Estimated by a model fitted to DFT

Crystal & Space group & System & Method & Remark & Result \\
\hline
polar orthorhombic hafnium oxide & Pca21 & H_i-Ni_i associate & ML-HSE06 & - & E_bind for (H_i–Ni_i) (q = -3) from H_i (q = -1) + Ni_i (q = -2) (positive if bound) 0.36 eV \\
anatase titanium dioxide & I41/amd & As_O-In_Ti associate & ML-HSE06 & - & E_bind for E_F = E_v + E_g/2 (positive if bound) 0.84 eV \\
zinc-blende aluminium arsenide & - & vacancy-assisted diffusion of substitutional Br on As sites, 1+ charge state & ML-predicted r2SCAN & - & migration barrier 2.56 eV \\
alpha-alumina & - & Te_O-Mn_i associate & estimated HSE06 & - & E_bind for (Te_O–Mn_i) (q = +2) from Te_O (q = 0) + Mn_i (q = +2) (positive if bound) 0.64 eV \\
ordered Hf0.5Zr0.5O2 & Pc & Cu_Hf-F_O associate, chemically ordered alloy & ML-predicted HSE06 & shallow levels aren't counted & (2−/4−) CTL above the VBM 5.52 eV \\
argutite (germanium dioxide) & - & Hf_Ge-Sb_Ge associate & ML-estimated HSE06 & - & E_bind for (Hf_Ge–Sb_Ge) (q = +1) from Hf_Ge (q = 0) + Sb_Ge (q = +1) (positive if bound) 0.04 eV \\
C (carbon) & Fd-3m & Sn_C-Cr_i associate & estimated HSE06 & shallow levels aren't counted & acceptor ionization energy (0/−) 4.54 eV \\
diamond cubic silicon & Fd-3m & pair made of an interstitial Na atom and an interstitial vanadium atom & ML-estimated HSE06 & shallow levels aren't counted & (+/0) CTL above the VBM 0.92 eV \\
wurtzite gallium nitride & P63mc & K_Ga-V_Ga associate & estimated HSE06 & - & E_bind for (K_Ga–V_Ga) (q = +1) from K_Ga (q = 0) + V_Ga (q = +1) (positive if bound) 3.34 eV \\
4H-silicon carbide & - & N_C-Co_i associate & ML-predicted HSE06 & - & E_bind for (N_C–Co_i) (q = +1) from N_C (q = +1) + Co_i (q = 0) (positive if bound) 0.23 eV \\
α-calcium fluoride & - & Hf_Ca-Nb_Ca associate & ML-HSE06 & shallow levels aren't counted & acceptor ionization energy (0/−) 8.54 eV \\
zincblende zinc sulfide & - & migration of the Cu interstitial, q = +2 & ML-HSE06 & - & migration barrier 0.48 eV \\
zincblende zinc telluride & - & F_Te-Li_i associate & surrogate HSE06 & shallow levels aren't counted & (2+/0) CTL above the VBM 1.15 eV \\
InGaZnO4 (IGZO) & P2/m & Mn_Ga-Zn_Ga associate, chemically ordered alloy & ML-estimated HSE06 & shallow levels aren't counted & acceptor ionization energy (0/−) 1.59 eV \\
wurtzite aluminum nitride & - & Y_Al-Zn_Al associate & ML-predicted HSE06 & - & E_bind for (Y_Al–Zn_Al) (q = -1) from Y_Al (q = 0) + Zn_Al (q = -1) (positive if bound) 0.05 eV \\
hexagonal boron nitride & - & Se_N-Zr_B associate & ML-predicted HSE06 & - & E_bind for (Se_N–Zr_B) (q = +2) from Se_N (q = +1) + Zr_B (q = +1) (positive if bound) -0.88 eV \\
β-gallium oxide & - & Mo_Ga-Ta_Ga associate & ML-HSE06 & - & E_bind for (Mo_Ga–Ta_Ga) (q = +3) from Mo_Ga (q = +1) + Ta_Ga (q = +2) (positive if bound) -0.59 eV \\
zinc-blende GaAs & F-43m & O on As's site next to Y on Ga's site & estimated HSE06 & shallow levels aren't counted & (+/−) CTL above the VBM 0.89 eV \\
molybdenite (molybdenum disulfide) & P63/mmc & Mg_Mo-Ti_Mo associate & ML-HSE06 & - & E_bind for (Mg_Mo–Ti_Mo) (q = -3) from Mg_Mo (q = -2) + Ti_Mo (q = -1) (positive if bound) -0.37 eV \\
cubic scandium oxide & - & As_Sc-N_O associate & ML-estimated HSE06 & shallow levels aren't counted & (5+/4+) CTL above the VBM 0.91 eV \\
α-quartz silica & P3221 & Sc_Si-Sn_Si associate & ML-estimated HSE06 & - & E_bind for neutral defects (positive if bound) 0.2 eV \\
cuprite cuprous oxide & - & migration of the C interstitial, q = +4 & surrogate r2SCAN & - & migration barrier 1.28 eV \\
wurtzite beryllium oxide & - & migration of the Pd interstitial, q = +2 & surrogate r2SCAN & - & migration barrier 1.34 eV \\
MgO (magnesium oxide) & Fm-3m & Ca_Mg-H_i associate & surrogate HSE06 & shallow levels aren't counted & (+/−) CTL below the CBM 1.78 eV \\